Formula	Symmetry	Method	Bulk modulus B [GPa]
CuF2·2H2O	Pna21	ML-r2SCAN+rVV10	42.0